A fitted model's guesses for possibly hypothetical materials (not simulated directly)

Pb4EuSb3O13 (space group Pmn21) / ML-r2SCAN / hole mass: 3.6 m_e